- K2BiLiBr6 [R3]: ML-r2SCAN with spin–orbit coupling r2SCAN E$_{g}$ w/ SOC 2.71 eV
- CdAg$_{2}$SiTe$_{2}$S$_{2}$ [C2], temperature: 300 K: ML-r2SCAN κ$_{lat}$ (grain size 100 nm) 0.44 W/mK